Approximate values from a learned model for materials that may not exist:

Compound & Space group & Method & Hole DOS mass m$_{dh}$ [m_0] \\
\hline
Mo$_2$ScNaO$_8$ & No. 147 & ML-DFT-r2SCAN & 11.8 \\
C$_{14}$H$_8$Cl$_2$O$_4$ & No. 162 & ML-r2SCAN+rVV10 & 5.6 \\
C$_3$H$_9$Cl$_3$InOP & No. 9 & ML-r2SCAN+rVV10 & 10.5 \\
Co$_2$Rb$_4$S$_{11}$ & No. 29 & ML-r2SCAN+rVV10 & 9.7 \\
AuBiV$_3$Pu$_3$O$_{16}$ & No. 15 & ML-DFT-r2SCAN & 7.4 \\
WYBa$_2$KO$_{10}$ & No. 129 & ML-DFT-r2SCAN & 5.1 \\
Mn$_6$RbCs$_3$S$_5$ & No. 157 & ML-r2SCAN+rVV10 & 5.6 \\
BaLaCuThS5 & P21/c & ML-r2SCAN+rVV10 & 1.97 \\
HgTcReMgF$_{12}$ & No. 9 & ML-DFT-r2SCAN & 18.5 \\
W$_2$VTlO$_8$ & No. 164 & ML-r2SCAN+U & 9.7 \\
Y$_2$TeO$_6$ & No. 58 & ML-DFT-r2SCAN & 7.4 \\
K2AuSb & Cmcm & ML-HSE06 + spin-orbit coupling & 2.38 \\
AlOF$_3$ & No. 12 & ML-r2SCAN+U+rVV10 & 17.3 \\
Li2CdHfF8 & I-4 & ML-DFT-r2SCAN & 29.0 \\
TiLiKTe$_3$ & No. 11 & ML-DFT-r2SCAN & 1.43 \\
SbCl$_5$ & No. 194 & ML-r2SCAN+rVV10 & 8.9 \\
Ir$_2$Ta$_2$Y$_6$BaO$_{18}$ & No. 36 & ML-DFT-r2SCAN & 8.1 \\
Cu$_2$Fe$_5$KTe$_2$H$_6$O$_{18}$ & No. 2 & ML-r2SCAN+U & 8.7 \\
NaCa3Zr2AuO8 & P-1 & ML-DFT-r2SCAN & 7.3 \\
Ca$_2$SrK$_3$Br$_9$ & No. 127 & ML-DFT-r2SCAN & 4.5 \\
AlSiH$_{31}$C$_{10}$N$_{15}$ & No. 155 & ML-r2SCAN+rVV10 & 8.8 \\
Ni$_2$Mg$_3$Na$_2$K$_3$F$_{15}$ & No. 74 & ML-r2SCAN+U & 12.4 \\
VTaNa$_3$Rb$_3$Se$_2$S$_6$ & No. 143 & ML-r2SCAN+rVV10 & 6.1 \\
CsBe2Br5 & C2 & ML-r2SCAN+rVV10 & 7.6 \\
Tm2Cu2Te3P4Se9 & Fmm2 & ML-r2SCAN+rVV10 & 1.92 \\
C$_{12}$H$_{18}$N$_2$S$_4$ & No. 14 & ML-r2SCAN+rVV10 & 8.9 \\
Sr8P5Cl & I-4 & ML-DFT-r2SCAN & 1.54 \\
Rb$_2$CsBSe$_3$ & No. 59 & ML-r2SCAN+rVV10 & 2.50 \\
SrMnOSe & Cmc21 & ML-DFT-r2SCAN & 7.5 \\
K2MgP4O12 & Cc & ML-DFT-r2SCAN & 10.8 \\
Ag$_2$ZrP$_2$O$_8$ & No. 147 & ML-DFT-r2SCAN & 18.6 \\
MoMnF$_6$ & No. 2 & ML-r2SCAN+U & 8.4 \\